cubic LaH2(111) on orthorhombic Sb2Se3(100) by ML-r2SCAN+rVV10 with HSE06 band edges (remark: this method failed a lab check) → Schottky barrier Φ_n 0.2 eV
fcc Ni(100) on rhombohedral Ba3Nb2O8(01-12) by ML-r2SCAN+rVV10 with HSE06 band edges (remark: this method failed a lab check) → Schottky barrier Φ_n 2.2 eV
fcc Ag(111) on triclinic Bi4O7(110) by ML-r2SCAN+rVV10 with HSE06 band edges (remark: this method failed a lab check) → Schottky barrier Φ_n 0.6 eV
P63/mmc CrSb(0001) on F-43m ScPdSb(100) by ML-r2SCAN+rVV10 with HSE06 band edges (remark: this method failed a lab check) → Schottky barrier Φ_n 0.5 eV
tetragonal TiSb2(101) on pyrochlore La2Zr2O7(110) by ML-r2SCAN+rVV10 with HSE06 band edges (remark: this method failed a lab check) → Schottky barrier Φ_n 1.7 eV
orthorhombic RuB2(100) on defect chalcopyrite ZnIn2Te4(100), coincidence cell 3 by ML-r2SCAN+rVV10 with HSE06 band edges (remark: this method failed a lab check) → Schottky barrier Φ_n 0.9 eV
P6/mmm ThNi2(10-11) on Pnma NaMgF3(010) by ML-r2SCAN+rVV10 with HSE06 band edges (remark: this method failed a lab check) → Schottky barrier Φ_n 2.5 eV
fcc Au(111) on tetragonal SnO2(110), coincidence cell 3 by ML-r2SCAN+rVV10 with HSE06 band edges (remark: this method failed a lab check) → Schottky barrier Φ_n -0.1 eV
tetragonal Nb5Se4(110) on tetragonal LaCuOSe(100) by ML-r2SCAN+rVV10 with HSE06 band edges (remark: this method failed a lab check) → Schottky barrier Φ_n 1.5 eV
Cmcm YSi(010) on P-3m1 CaMg2N2(0001) by ML-r2SCAN+rVV10 with HSE06 band edges (remark: this method failed a lab check) → Schottky barrier Φ_n 1.3 eV
fluorite-type PrH2(110) on cubic ScPtSb(110) by ML-r2SCAN+rVV10 with HSE06 band edges (remark: this method failed a lab check; 4f levels left out) → Schottky barrier Φ_n 0.8 eV
hexagonal LaGa2(10-11) on rhombohedral NaYS2(0001) by ML-r2SCAN+rVV10 with HSE06 band edges (remark: this method failed a lab check) → Schottky barrier Φ_n 0.5 eV